crystal & space group & theory & ΔH_f [eV atom⁻¹] \\
\hline
orthorhombic La8 Mg1 Mn1 Te9 & Pmmn, orthorhombic & ML-r2SCAN+rVV10 & -1.62 \\
cubic N3 Ni4 P9 Sr1 & Im3̄, cubic & ML-r²SCAN & -0.43 \\
hexagonal As4 O16 Sr3 Zr1 & P6̄2m, hexagonal & ML-r²SCAN & -2.19 \\
tetragonal Be1 Mn3 O4 Ra8 Se24 Si8 & I4̄, tetragonal & ML-r²SCAN & -1.58 \\